amorphous Si6Ge4Hf57Se33 | ML-r2SCAN+rVV10 (remark: a learned potential made the glass) | mean coordination: 9.1